Machine-learning estimates, not calculations

formula	symmetry	system	method	result
wurtzite GaN	-	Cu_i defect and one Ga atom in an interstitial position side by side	ML-predicted HSE06	E_B (neutral) 1.75 eV
A-La2O3	-	Co_i-Cu_i pair	ML-estimated HSE06	defect-pair binding energy for Co_i(0) + Cu_i(+1) → Co_i–Cu_i(+1) 0.34 eV
β-Ga2O3	-	nearest-neighbour pair of Y occupying one Ga site and Be at an interstitial site	ML-HSE06	fixed-charge binding energy for Y_Ga(0) + Be_i(0) → Y_Ga–Be_i(0) 0.21 eV
wurtzite AlN	P63mc	chlorine interstitial beside substitutional gallium on the aluminum sublattice	surrogate HSE06	complex binding energy with E_F at the valence band's top 0.12 eV
α-quartz SiO2	-	nearest-neighbor pair of interstitial K and Li replacing a Si atom	surrogate HSE06	complex binding energy, Li_Si(-2) + K_i(+1) → Li_Si–K_i(-1) 3.29 eV
monoclinic HfO2	-	interstitial Co next to interstitial Co	ML-predicted HSE06	binding energy of the +1 complex 0.37 eV
baddeleyite (ZrO2)	-	C on O's site next to interstitial Mn	ML-estimated HSE06	defect-pair binding energy for C_O(+6) + Mn_i(+1) → C_O–Mn_i(+7) -0.44 eV
rutile GeO2	-	C on O's site next to Si on Ge's site	ML-estimated HSE06	binding energy of the +4 complex 0.5 eV
zinc-blende InP	-	Y in place of one In atom beside Be in place of one In atom	ML-estimated HSE06	association energy for Be_In(-1) + Y_In(0) → Be_In–Y_In(-1) 0.1 eV
zinc-blende SiGe	-	Ga on Ge's site next to Pt on Ge's site, an ordered alloy	estimated HSE06	energy released by the reaction Ga_Ge(-1) + Pt_Ge(-1) → Ga_Ge–Pt_Ge(-2) -0.14 eV
zinc-blende GaP	-	Nb on Ga's site next to Sc on Ga's site	surrogate HSE06	binding energy with the Fermi level at the conduction band's bottom 0.11 eV
cubic CdTe	-	nearest-neighbour configuration of Na substituting for Cd and Si at a site normally held by Cd	surrogate HSE06	energy gain upon Na_Cd(-1) + Si_Cd(+2) → Na_Cd–Si_Cd(+1) 0.69 eV
4H-silicon carbide	-	defect pair of a vanadium dopant on a silicon site and a vanadium dopant on a silicon site	surrogate DFT-HSE06	binding energy (positive if they attract) (between neutral defects) 0.48 eV
α-Al2O3	-	complex of Ti at an Al site and a F interstitial	estimated HSE06	binding energy (Fermi level at the valence band's top) -0.22 eV
HfZrO4	Pc	Al on Zr's site next to Be on Zr's site, an ordered alloy	estimated HSE06	binding energy for E_F pinned at mid-gap 0.09 eV
diamond cubic Si	Fd-3m	substitutional P on the Si site with the Cu_i defect as its nearest neighbour	estimated HSE06	binding energy of the 0 complex 0.45 eV
bulk 2H-WSe2	-	F interstitial paired with interstitial Na at nearest-neighbour distance	surrogate HSE06	binding energy (positive if they attract) (F_i(-1) + Na_i(+1) → F_i–Na_i(0)) 0.54 eV
cubic In2O3	-	interstitial O and Be at an interstitial site on neighbouring sites	surrogate HSE06	binding energy with pair and constituents neutral 2.72 eV
2H-MoS2	-	K_Mo-Li_i complex	estimated HSE06	binding energy of the pair in charge state -1 1.06 eV
β-Si3N4	-	complex of the Mn-on-Si substitution and H at an interstitial site at nearest-neighbour separation	ML-estimated HSE06	binding energy (attraction positive) for Mn_Si(+1) + H_i(+1) → Mn_Si–H_i(+2) -0.6 eV
anatase TiO2	-	Li on Ti's site next to Ta on Ti's site	ML-predicted HSE06	binding energy (positive if they attract) (Li_Ti(0) + Ta_Ti(+1) → Li_Ti–Ta_Ti(+1)) 0.14 eV
germanium	-	one Si atom in place of a host Ge atom directly beside Cd substituting for Ge	ML-HSE06	energy lowering upon pairing, Cd_Ge(-2) + Si_Ge(0) → Cd_Ge–Si_Ge(-2) -0.01 eV
zinc-blende GaSb	F-43m	Ga on Sb's site next to interstitial Cu	surrogate HSE06	binding energy of the neutral pair 1.28 eV
fluorite CaF2	-	C_Ca substitutional defect adjacent to an extra H atom between lattice sites	ML-estimated HSE06	binding energy for C_Ca(-4) + H_i(-1) → C_Ca–H_i(-5) 1.13 eV